formula; space group; system; theory; remark; result
Ti-doped Ru at 600 K; -; -; ML-r²SCAN; -; intergranular segregation free energy -0.28 eV
cubic IrP3(100) with a tetragonal Ba2ZnN2(001) overlayer; -; -; ML-r2SCAN+rVV10; this method failed a lab check; interface separation energy 1.35 J m-2
triclinic AgF9Te2; P-1; -; ML-r²SCAN; -; hole effective mass 12.6 m₀
hexagonal AgLa3S7Si; P6_3; point defect Ce_La, growth conditions giving the lowest defect formation energy; ML-r2SCAN with HSE06 band edges; further charges may be stable; defect formation energy at mid-gap 0.16 eV